Machine-learning estimates for possibly hypothetical materials:

| compound | symmetry | functional | remark | result |
|---|---|---|---|---|
| La6Y4Cu5Pd6Rh9 | P4mm | ML-r2SCAN meta-GGA | without LO-TO splitting | highest zone-center phonon frequency 217 cm⁻¹ |
| CaNi3ZnAl | #10 | ML-r2SCAN meta-GGA | - | bulk modulus 112 GPa |